Q: What does ML-r²SCAN+rVV10 give for the (3 1 0) face of tantalum niobium copper selenide (TaNbCu6Se8) (P-43m, cubic) (from the bulk band edges)?
A: The ionisation energy is 4.80 eV.

Q: What does ML-HSE06 give for the (0 1 0) face of calcium yttrium hafnium selenide (CaY2HfSe6) (Fdd2, orthorhombic) (from the bulk band edges)?
A: The ionisation energy is 6.03 eV.